Calculated results with some random noise added

Compound & Symmetry & Case & Method & Remark & Result \\
\hline
α-Al2O3 & - & Ti occupying one Al site and a single Zn atom replacing Al side by side & approximate HSE06 & - & transition level for -1/-2 relative to the VBM 6.61 eV \\
ZrO2 & - & W interstitial with charge +2, monoclinic & approximate r2SCAN & - & diffusion barrier (along [1 0 1]) 2.85 eV \\
silicon & - & Au_Si-Te_Si pair & approximate HSE06 & - & complex binding energy for total charge +1 1.51 eV \\
HfZrO4 & Pc & Sr occupying one Hf site immediately neighbouring the F_O substitutional defect, an ordered alloy & approximate HSE06 & the host may rearrange around F_O–Sr_Hf(+2); the host may rearrange around F_O–Sr_Hf(+1) & distance of the +2/+1 level below the conduction band 5.18 eV \\
monoclinic HfO2 & - & Mg on Hf's site next to interstitial Li & approximate HSE06 & the host may rearrange around Mg_Hf–Li_i(+1) & transition level above valence band (+1/-1) 0.77 eV \\
4H-SiC & - & P atom occupying a Si site beside a P_C substitution & approximate HSE06 & - & complex binding energy, P_C(+1) + P_Si(+1) + 2 e⁻ → P_C–P_Si(0) 0.76 eV \\
β-Ga2O3 & - & Al on Ga's site next to a vacancy of Ga & approximate HSE06 & the host may rearrange around Al_Ga–v_Ga(-2); Al_Ga–v_Ga can rearrange into a lower defect; the host may rearrange around v_Ga(-2); v_Ga can rearrange into a lower defect & binding energy evaluated at mid-gap -0.01 eV \\
wurtzite GaN & - & Cd at a Ga site next to substitutional Mg on the Ga sublattice & approximate HSE06 & - & fixed-charge binding energy for Cd_Ga(0) + Mg_Ga(0) → Cd_Ga–Mg_Ga(0) 0.51 eV \\
zinc-blende GaAs & - & Ga_As-Si_As pair & approximate HSE06 & - & binding energy (positive if they attract) (Ga_As(+1) + Si_As(-1) → Ga_As–Si_As(0)) 1.06 eV \\
cubic In2O3 & - & substitutional S on the O sublattice & approximate HSE06 & the host may rearrange around S_O(+6); S_O(+6) may not be converged; the host may rearrange around S_O(+4); S_O(+4) may not be converged & +6/+4 thermodynamic level (from VBM) 0.63 eV \\